# Estimates from a network trained on simulations (not simulated directly)

Calculations on Bi14CrO24 (P1) with ML-r2SCANh yield an estimated energy band gap of 3.2 eV.
Calculations on a-Ta35Hf29As36 (at.%) with ML-r2SCAN+rVV10 (remark: a learned potential made the glass) yield an elastic modulus of 133 GPa.
Calculations on amorphous Ag50Zn42Bi8 oxide with ML-r2SCAN+rVV10 (remark: a learned potential made the glass) yield a formation energy of -1.0 eV atom⁻¹.
With ML-r2SCAN+U and HSE06, we obtain for Rb2NaFeO3 (Cmme) an optical dielectric constant of 3.1.
With ML-r2SCAN with HSE06's shift, we obtain for melt-quenched amorphous La2O3–TiO2–HfO2–Ta2O5 (38.8 mol% La2O3, 40.3 mol% TiO2, 15.8 mol% HfO2, 5 mol% Ta2O5) (remark: a learned potential made the glass; this method failed a lab check) an estimated E_Tauc of 4.7 eV.
With ML-r2SCAN and HSE06, we obtain for CaBi2O4 (Pmmn) a static εr of 17.
With ML-r²SCAN, we obtain for crystalline NbAlN2 on amorphous HfSiO4 (remark: a learned potential made the glass; this method failed a lab check) an effective metal work function of 4.3 eV.
With ML-PBEsol, we obtain for Ni9Ge7O2 (P-6m2) a resistivity ρ at 300 K of 21 uOhm cm.
Calculations on BaNi5Sb3 (Cmcm) with ML-r²SCAN yield an unscreened plasma frequency of 2.6 eV.
Calculations on La8Ge3SbTe4(01-12) (R-3m) with ML-r2SCAN+rVV10 yield a specific surface energy of 0.7 J m-2.
With ML-r²SCAN, we obtain for the (111) surface of Bi2SbO6 (P42/mnm) a work function of 5.6 eV.
Calculations on WS2 (0001) on top of YScO3 (001) with ML-r2SCAN+rVV10 (remark: this method failed a lab check) yield an interfacial work of separation of 0.4 J m-2.